Estimates for ideal, clean interfaces

We ran ML-r2SCAN+rVV10 on an Ir3Si(110)/bismuth triiodide (0001) stack (remark: this method failed a lab check: work of separation) and found that its separation work is 1.24 J/m2. When the N-terminated tantalum nitride (10−12) (tungsten carbide type)/lithium(110) interface is calculated with ML-r2SCAN+rVV10 (remark: this method has passed no lab check, and failed one on pairs that react), the ideal work of separation (W_sep) is 2.47 J/m2.